Surrogate-model predictions

Ge (germanium), vanadium interstitial complexed with Ga at a substitutional site by ML-estimated HSE06 (remark: shallow levels aren't counted) -> (0/+1) thermodynamic transition level above the valence band edge 0.56 eV
HfO2 (Pca21), Mg on Hf's site next to Nb on Hf's site by ML-HSE06 -> association energy (positive means attraction) for Fermi level at the conduction band minimum -1.04 eV
rutile titanium dioxide, $\mathrm{Mn_{i}}$ migration, q = +4 by ML-r²SCAN -> migration barrier 1.32 eV
beta-gallium oxide (No. 12), vanadium interstitial complexed with the H interstitial by ML-HSE06 -> association energy (positive means attraction) for $\mathrm{H_{i}}$[+1] + $\mathrm{vanadium_{i}}$[0] ⇌ ($\mathrm{H_{i}}$–$\mathrm{vanadium_{i}}$)[+1] 0.27 eV
zircon-type hafnium silicate, F interstitial complexed with Hf-site Y by surrogate HSE06 (remark: shallow levels aren't counted) -> (-2/-1) thermodynamic transition level above the valence band edge 2.05 eV
α-quartz germanium dioxide (No. 152), K interstitial complexed with Ge-site Mg by ML-predicted HSE06 (remark: shallow levels aren't counted) -> (-1/0) thermodynamic transition level above the valence band edge 2.26 eV
zinc-blende GeSi (No. 216), Cu interstitial complexed with Ge-site Zn, long-range-ordered alloy by ML-estimated HSE06 -> association energy (positive means attraction) for $\mathrm{Zn_{Ge}}$[-2] + $\mathrm{Cu_{i}}$[+1] ⇌ ($\mathrm{Zn_{Ge}}$–$\mathrm{Cu_{i}}$)[-1] 0.96 eV
ZrO2 (P42/nmc), Be migration by the vacancy mechanism, tetragonal, on Zr's site, paired with a vacancy of Zr, charge -6 by estimated r²SCAN -> migration barrier 2.2 eV
bulk 2H-molybdenum disulfide, $\mathrm{H_{i}}$ migration, q = -1 by ML-predicted r²SCAN -> migration barrier 0.65 eV
InGaZnO4 (P2/m), Mg on Ga's site next to Sn on Ga's site, an ordered alloy by ML-HSE06 (remark: shallow levels aren't counted) -> (0/+1) thermodynamic transition level above the valence band edge 0.07 eV
ZrSiO$_{4}$ (zirconium silicate) (No. 141), Fe interstitial complexed with Si-site Cd by surrogate HSE06 -> association energy (positive means attraction) for Fermi level in the middle of the gap 1.5 eV
fluorite calcium fluoride, F-site O complexed with Ca-site Nb by ML-estimated HSE06 -> association energy (positive means attraction) for neutral defects 4.31 eV
cubic Y2O3 (Ia-3), In on Y's site next to Zn on Y's site by ML-predicted HSE06 -> association energy (positive means attraction) for Fermi level in the middle of the gap 0.19 eV
h-boron nitride, B self-interstitial complexed with B-site Y by surrogate HSE06 (remark: shallow levels aren't counted) -> (-1/0) thermodynamic transition level above the valence band edge 4.3 eV
4H-SiC (P63mc), Be on Si's site next to S on Si's site by ML-HSE06 -> association energy (positive means attraction) for neutral defects 4.93 eV
zinc-blende CdTe (F-43m), Cl on Te's site next to Si on Cd's site by surrogate HSE06 -> association energy (positive means attraction) for neutral defects 0.66 eV
CuAu-I ordered As$_{2}$GaIn, Ga-site Zr complexed with Ga-site Nb, long-range-ordered alloy by ML-predicted HSE06 (remark: shallow levels aren't counted) -> (+1/+3) thermodynamic transition level above the valence band edge 0.06 eV
AlAs (F-43m), F migration by the vacancy mechanism, zinc-blende, on As's site, paired with a vacancy of As, charge +3 by ML-predicted HSE06 -> migration barrier 2.44 eV
α-alumina, O self-interstitial complexed with Al-site Be by ML-HSE06 -> association energy (positive means attraction) for $\mathrm{Be_{Al}}$[-1] + $\mathrm{O_{i}}$[0] ⇌ ($\mathrm{Be_{Al}}$–$\mathrm{O_{i}}$)[-1] 0.65 eV
cubic indium oxide, In-site Zn complexed with In-site Ba by ML-predicted HSE06 (remark: shallow levels aren't counted) -> (0/+1) thermodynamic transition level below the conduction band edge 1.95 eV
ZnO (zinc oxide), missing O atom complexed with O-site As by surrogate HSE06 -> association energy (positive means attraction) for $\mathrm{As_{O}}$[-1] + $\mathrm{V_{O}}$[0] ⇌ ($\mathrm{As_{O}}$–$\mathrm{V_{O}}$)[-1] 0.53 eV
MgO (Fm-3m), Ba on Mg's site next to Sn on Mg's site by ML-estimated HSE06 -> association energy (positive means attraction) for $\mathrm{Ba_{Mg}}$[0] + $\mathrm{Sn_{Mg}}$[0] ⇌ ($\mathrm{Ba_{Mg}}$–$\mathrm{Sn_{Mg}}$)[0] 0.19 eV
GaAs (gallium arsenide), Ga-site P complexed with Ga-site Mo by surrogate HSE06 -> association energy (positive means attraction) for Fermi level at the valence band maximum -0.69 eV
Mo (molybdenum), migration of the $\mathrm{Zn_{Mo}}$–$\mathrm{V_{Mo}}$ pair by ML-predicted r²SCAN -> migration barrier 1.51 eV
HfZrO$_{4}$ (HZO) (No. 7), O self-interstitial complexed with Hf-site K, long-range-ordered alloy by estimated HSE06 (remark: shallow levels aren't counted) -> (-3/-1) thermodynamic transition level above the valence band edge 1.98 eV
α-quartz silica, O self-interstitial complexed with the Na interstitial by ML-HSE06 (remark: shallow levels aren't counted) -> (-1/0) thermodynamic transition level below the conduction band edge 4.52 eV
AlN (aluminum nitride), O interstitial complexed with N-site Si by ML-HSE06 (remark: shallow levels aren't counted) -> (+2/+3) thermodynamic transition level above the valence band edge 1.41 eV
GaSb (gallium antimonide), Mn interstitial complexed with Sb-site Te by surrogate HSE06 (remark: shallow levels aren't counted) -> (+1/+2) thermodynamic transition level above the valence band edge 0.25 eV
Si (silicon), Li interstitial complexed with the Co interstitial by ML-HSE06 -> association energy (positive means attraction) for Fermi level at the valence band maximum -0.28 eV
rhombohedral perovskite lanthanum aluminate, F interstitial complexed with Al-site P by estimated HSE06 -> association energy (positive means attraction) for $\mathrm{P_{Al}}$[0] + $\mathrm{F_{i}}$[-1] ⇌ ($\mathrm{P_{Al}}$–$\mathrm{F_{i}}$)[-1] 0.47 eV
GaN (gallium nitride), Cu interstitial complexed with a missing N atom by surrogate HSE06 (remark: shallow levels aren't counted) -> (0/+1) thermodynamic transition level above the valence band edge 2.36 eV
Cu$_{2}$O (cuprous oxide) (No. 224), Cu-site Y complexed with O-site C by ML-predicted HSE06 (remark: shallow levels aren't counted) -> (0/+1) thermodynamic transition level below the conduction band edge 1.17 eV